Estimates for ideal, clean interfaces

{"formula": "P2_1/m TaSe3(001) on top of I4/mcm Nb5Si3(100)", "xc": "surrogate r2SCAN+rVV10", "interface separation energy [J m⁻²]": 2.37}
{"formula": "P6_3/mcm Mn5Ge3(10-10) on top of Pm-3m CoGa(110)", "xc": "surrogate r2SCAN+rVV10", "interface separation energy [J m⁻²]": 2.93}
{"formula": "Ir(001) on Sn-ended CaSnO3(010) (orthorhombic perovskite structure)", "xc": "surrogate r2SCAN+rVV10", "remark": "this method failed a lab check: a work of adhesion's change between two substrates", "work of interfacial separation per unit area [J m⁻²]": 2.59}
{"formula": "Immm Rb2PtS2(001) on top of Fm-3m CdO(100)", "xc": "surrogate r2SCAN+rVV10", "interface separation energy [J m⁻²]": 0.42}
{"formula": "P6_3/mmc Ru(0001) on top of I-42m Ag2BaGeS4(001)", "xc": "surrogate r2SCAN+rVV10", "remark": "this method failed a lab check: work of separation", "interface separation energy [J m⁻²]": 1.99}
{"formula": "Imm2 Cu2SnTe3(101) on P63/mmc AlTi4N3(0001)", "xc": "surrogate r2SCAN+rVV10", "interface separation energy [J m⁻²]": 2.97}
{"formula": "Fm-3m Rh(100) on top of C2/m ZnV2O6(201)", "xc": "surrogate r2SCAN+rVV10", "remark": "this method failed a lab check: work of separation", "interface separation energy [J m⁻²]": 1.75}
{"formula": "Cmcm ZrSi2(021) on top of Pnma IrGe(001)", "xc": "surrogate r2SCAN+rVV10", "interface separation energy [J m⁻²]": 2.99}
{"formula": "Pnma Ca2SiO4(100) on top of I-42d CdSnAs2(110)", "xc": "surrogate r2SCAN+rVV10", "interface separation energy [J m⁻²]": 0.53}
{"formula": "P-3m1 Sc2C(0001) on top of C2/m Nb2Se(001)", "xc": "surrogate r2SCAN+rVV10", "interface separation energy [J m⁻²]": 2.09}
{"formula": "P-3m1 Ti2O(0001) on top of Pna2_1 CdP2(100)", "xc": "surrogate r2SCAN+rVV10", "remark": "this method failed a lab check: work of separation", "interface separation energy [J m⁻²]": 2.17}
{"formula": "R-3m HgIn(11-20) on P63/mmc Zr(0001)", "xc": "surrogate r2SCAN+rVV10", "interface separation energy [J m⁻²]": 2.65}
{"formula": "NiAl(110)/scheelite-structured HfGeO4(112)", "xc": "surrogate r2SCAN+rVV10", "remark": "this method failed a lab check: a work of adhesion's change between two substrates", "work of interfacial separation per unit area [J m⁻²]": 1.66}
{"formula": "Pm-3m TmIn3(110) on top of Pm-3m TbZn(111)", "xc": "surrogate r2SCAN+rVV10", "interface separation energy [J m⁻²]": 2.42}
{"formula": "P6_3/mmc Tl(10-10) on top of C2/c Ta2O5(100)", "xc": "surrogate r2SCAN+rVV10", "remark": "this method failed a lab check: work of separation", "interface separation energy [J m⁻²]": 0.52}
{"formula": "Im-3m Nb(110) on P63/mmc TiSe(10-10)", "xc": "surrogate r2SCAN+rVV10", "interface separation energy [J m⁻²]": 2.63}